Estimates, from a fitted model

For each compound: ML-estimated energy gap [eV]; ML-estimated thermal conductivity κ [W m⁻¹ K⁻¹]
Cu2FeSe4Zn is 0.81, 3.7
CdHg(GeN2)2 is 1.73, 7.7
Al0.05Ga0.95S is 2.60, 8.0
HoPS3 is 2.58, 1.4
CrFK3O4 is 3.11, 1.3
Ag6PS5Br0.03Cl0.97 is 2.11, 0.25
KTi2PrO6 is 3.29, 2.5
CFO3PbRb is 4.30, 0.9
MgZr0.04Ti0.96O3 is 4.06, 5.1
NaTe2Y is 2.29, 2.0
Mn3O6S is 4.72, 2.5
Pr3SiBr5 is 0.87, 0.8
Bi1.52Sb0.48Se2S is 0.52, 0.68
K0.8Li1.2TeS3 is 2.13, 1.1
In0.7Ga1.3HgSe4 is 1.81, 1.0
Cs2MgSe8Si3 is 2.90, 0.65
Hf0.4Si0.6Se2 is 1.51, 2.1
CoGeS is 0.40, 9
KInSe1.9Te0.1 is 2.38, 0.9
Lu0.7Tb0.3VO4 is 3.59, 6.4
CdMgP4Si2 is 2.23, 11
Ag8AuC5 is 1.37, 10
CsPb2Cl1.1Br3.9 is 3.82, 0.29
GaSb0.15P0.85 is 1.83, 17